Machine-learning estimates:

amorphous 56ZnO-36SnO2-8SiO2 (mol%); ML-r²SCAN (remark: a learned potential made the glass); static dielectric constant: 13
a-Ge3Te86Se11; ML-r2SCAN+rVV10 (remark: a learned potential made the glass); formation energy: 0.1 eV/atom
LiAl(SO3)2·10H2O (space group P1), N_O; ML-r2SCAN+rVV10 with HSE06 band edges (remark: further charges may be stable); transition level above valence band (0/-1): 2.1 eV
CuOsF6 (space group R-3); ML-r²SCAN; mean electron effective mass: 6 electron masses
Si(111) covered by WN, with Te segregated at the interface; ML-r2SCAN with HSE06 band edges (remark: this method failed a lab check); electron barrier: 0.2 eV
ordered CdSe0.8S0.2 (space group R3m); ML-r2SCAN+rVV10; hole mass: 0.9 m_e
Sr2CrO3F (space group P4/nmm); ML-r2SCAN+U and HSE06; static dielectric constant: 13
Pa3Si (space group Pm-3m); ML-r²SCAN; estimated band gap: 0.0 eV
K2BiNpS4 (space group P2/m); ML-HSE06+D3; estimated band gap: 1.8 eV
La6RhBi2(0001) surface (space group P-62m); ML-r²SCAN; adsorption energy of OOH by r2SCAN: 1.1 eV
BiMoO4F (space group P21/c), Mo vacancy; ML-r2SCAN with HSE06 band edges (remark: further charges may be stable); transition level above valence band (+1/0): 1.5 eV
TaRuSi (space group Ima2); ML-r²SCAN; estimated band gap: 0.0 eV
Ta20Nb7BiO48 (space group P-1), neutral O vacancy, O-rich; ML-r²SCAN; formation energy: 5.3 eV
tetragonal zirconia-type ZrO2(101)/Li(110) interface; ML-r2SCAN+rVV10 with HSE06 band edges; electron barrier: 0.7 eV
RbMn(HSO4)(SO4)·2H2O (space group P1); ML-r2SCAN+U; mean electron effective mass: 0.5 electron masses
orthorhombic GdAlO3(100) grown on orthorhombic Y3TaO7(100); ML-r2SCAN+rVV10 with HSE06 band edges (remark: 4f levels left out); valence offset (film less substrate): -0.9 eV
amorphous Al49Hf37P14 oxide; ML-r²SCAN (remark: a learned potential made the glass); static dielectric constant: 11
P-3m1 MgCl2(0001) on Pm-3n V3Ge(110); ML-r2SCAN+rVV10 (remark: this method failed a lab check); work of separation: 0.6 J/m²
amorphous Si80Ta13Ti7 oxide; ML-r²SCAN (remark: a learned potential made the glass); formation energy: -2.9 eV/atom
KCaGd2ScHfO8 (space group P-421m); ML-r2SCAN0 (remark: without LO-TO splitting); highest zone-center phonon frequency: 755 cm⁻¹
Pb2SnSb3 (space group Fmm2); ML-r²SCAN; estimated band gap: 0.0 eV
Y8C4Bi(201) surface (space group C2/m); ML-r²SCAN; work function: 3.2 eV
Sc3Te2Se (space group P-3m1); ML-r2SCAN+rVV10; formation energy: -1.5 eV per atom
a-Sb62Ge10Te18Se10; ML-r2SCAN+rVV10 (remark: a learned potential made the glass); density: 5.9 g/cm³
Zr3Ti10In3Ni8 (space group P1); ML-r²SCAN; formation energy: -0.3 eV per atom
ordered ZnSe0.8S0.2 (space group I-4), Na_Zn; ML-DD-RSH-CAM (remark: further charges may be stable); transition level above valence band (0/-1): 0.4 eV
bismuth orthoniobate (BiNbO4) (space group I4_1/a); ML-r²SCAN; static dielectric constant: 59
monolayer BiOI on Pd(100); ML-r2SCAN+rVV10 with HSE06 band edges (remark: this method failed a lab check); electron barrier: -0.2 eV
Co39Nb25Si19Hf17 metallic glass; ML-r²SCAN (remark: a learned potential made the glass); density: 9.4 g/cm³
AcZrSbMoO9 (space group P-31c), Va_Ac; ML-r2SCAN with HSE06 band edges (remark: further charges may be stable); transition level above valence band (+1/0): 1.3 eV
a-Al2O3 with a Re3Pb overlayer; ML-r²SCAN (remark: a learned potential made the glass); unrelaxed work of separation: 0.2 J/m²
Lu7BiSb2Se9 (space group P-1); ML-HSE; estimated band gap: 0.7 eV